Machine-learning estimates, not calculations

estimated HSE06 gives the Ge_Zn-Ti_Zn complex in zincite (ZnO) (remark: shallow levels aren't counted) a +4/+2 level below the conduction band minimum of 1.06 eV.
ML-predicted HSE06 predicts that the P_Hf-H_i pair in HfO2 [Pca21] (remark: shallow levels aren't counted) has a E_C − ε(+2/0) of 2.67 eV.
surrogate hybrid DFT (HSE06) predicts that vanadium in an interstitial position adjacent to interstitial C in 4H-silicon carbide (remark: shallow levels aren't counted) has a (2+/3+) triple donor level below the conduction band of 2.87 eV.
estimated HSE06 gives substitutional silver on the gallium sublattice next to magnesium replacing a gallium atom in zinc-blende GaSb (remark: shallow levels aren't counted) a charge transition level (0/-1) below the conduction band minimum of 0.69 eV.
ML-predicted HSE06 predicts that the Al_B-F_N pair in hexagonal BN (remark: shallow levels aren't counted) has a CBM-referenced depth of ε(0/-1) of 1.03 eV.
estimated HSE06 gives the Mo_Ga-S_As pair in cubic GaAs (remark: shallow levels aren't counted) a +1/0 level below the conduction band minimum of 0.63 eV.
estimated HSE06 predicts that the Al_Ga-C_i complex in beta-Ga2O3 [C2/m] (remark: shallow levels aren't counted) has a +2/+1 level below the conduction band minimum of 1.79 eV.
ML-estimated HSE06 gives Ti on Al's site next to interstitial Cr in θ-Al2O3 (remark: shallow levels aren't counted) a depth of the 0/-1 level below the CBM of 0.86 eV.
estimated HSE06 gives a complex of a Br_C substitution and an extra, interstitial Co atom in diamond (remark: shallow levels aren't counted) a distance of the +2/+1 level below the conduction band of 3.45 eV.
estimated HSE06 gives the O_Hf-Li_i pair in HfZrO4 [Pc] (an ordered alloy) (remark: shallow levels aren't counted) a transition level below conduction band (-3/-4) of 0.62 eV.
estimated HSE06 gives Sn on Si's site next to interstitial Fe in diamond cubic Si [Fd-3m] (remark: shallow levels aren't counted) a +1/0 level below the conduction band minimum of 0.35 eV.
estimated HSE06 predicts that a vacancy of Al next to interstitial N in wurtzite AlN [P63mc] (remark: shallow levels aren't counted) has a distance of the +3/+2 level below the conduction band of 5.42 eV.
ML-HSE06 predicts that the O_Se substitutional defect as a nearest neighbour of one Co atom in an interstitial position in 2H-WSe2 (remark: shallow levels aren't counted) has a +1/0 transition level relative to the CBM (downward) of 0.14 eV.
ML-estimated HSE06 predicts that Cu on Hf's site next to Mn on Si's site in hafnon, HfSiO4 (remark: shallow levels aren't counted) has a -4/-5 level below the conduction band minimum of 2.05 eV.
ML-predicted HSE06 predicts that substitutional Si on the Ga sublattice next to Ta in place of one Ga atom in zinc-blende GaP (remark: shallow levels aren't counted) has a ε(+2/+1) measured down from the conduction band edge of 1.33 eV.
ML-predicted HSE06 predicts that O at an interstitial site paired with Ru substituting for Ge at nearest-neighbour distance in zinc-blende SiGe [F-43m] (an ordered alloy) (remark: shallow levels aren't counted) has an energy of the +2/+1 transition below the conduction band bottom of 0.76 eV.
estimated HSE06 gives N replacing an O atom beside Ga at a Sc site in bixbyite Sc2O3 (remark: shallow levels aren't counted) a -1/-3 level below the conduction band minimum of 0.04 eV.
ML-predicted HSE06 predicts that the Be_Al-Sr_Al complex in zinc-blende AlAs (remark: shallow levels aren't counted) has a 0/-1 transition level relative to the CBM (downward) of 1.51 eV.
estimated HSE06 predicts that the 1NN complex of one Ti atom in place of a host In atom with the N interstitial in zinc-blende InP (remark: shallow levels aren't counted) has a CBM-referenced depth of ε(+1/0) of 1 eV.
estimated HSE06 gives the Cl_Se-Cu_Zn pair in zinc-blende ZnSe (remark: shallow levels aren't counted) a ε(+1/0) measured down from the conduction band edge of 2.27 eV.
estimated HSE06 predicts that the Ca_Si-V_Si complex in alpha-quartz SiO2 (remark: shallow levels aren't counted) has a 0/-1 thermodynamic level below the CBM of 4.83 eV.
ML-predicted HSE06 hybrid DFT gives germanium-site lithium adjacent to a vanadium interstitial defect in rutile GeO2 [P42/mnm] (remark: shallow levels aren't counted) a transition level below conduction band (+2/+1) of 3.41 eV.
estimated HSE06 predicts that the Ca_Ga-Na_i pair in wurtzite GaN (remark: shallow levels aren't counted) has a +1/0 level below the conduction band minimum of 3.01 eV.
ML-estimated HSE06 predicts that the Hf_Cu-C_i complex in cuprite Cu2O (remark: shallow levels aren't counted) has a +1/0 transition level relative to the CBM (downward) of 1.42 eV.
surrogate HSE06 predicts that Ag on Mo's site next to Re on Mo's site in 2H-MoS2 [P63/mmc] (remark: shallow levels aren't counted) has a 0/-1 transition level relative to the CBM (downward) of 0.98 eV.
ML-predicted HSE06 gives the nearest-neighbour pair of B on the Sn sublattice and one Ti atom in place of a host Sn atom in litharge-type SnO (remark: shallow levels aren't counted) a charge transition level (0/-1) below the conduction band minimum of 0.17 eV.
ML-predicted HSE06 gives Lu on In's site next to O on Ga's site in InGaZnO4 [P2/m] (an ordered alloy) (remark: shallow levels aren't counted) a distance of the +2/+1 level below the conduction band of 2.5 eV.
ML-HSE06 predicts that one Lu atom in place of a host Zr atom in the first coordination shell of W on the Zr sublattice in monoclinic ZrO2 [P21/c] (remark: shallow levels aren't counted) has a ε(+1/0) measured down from the conduction band edge of 2.06 eV.
ML-HSE06 gives a complex of Ga in place of one O atom and La on the Sr site in tetragonal SrTiO3 [I4/mcm] (remark: shallow levels aren't counted) a E_C − ε(+6/+4) of 1.65 eV.
estimated HSE06 gives Zn on Si's site next to interstitial H in β-Si3N4 (remark: shallow levels aren't counted) a transition level below conduction band (-1/-3) of 0.98 eV.
estimated HSE06 gives the nearest-neighbour configuration of Cu at an interstitial site and the Se-on-O substitution in bixbyite Y2O3 (remark: shallow levels aren't counted) a distance of the +4/+3 level below the conduction band of 5.05 eV.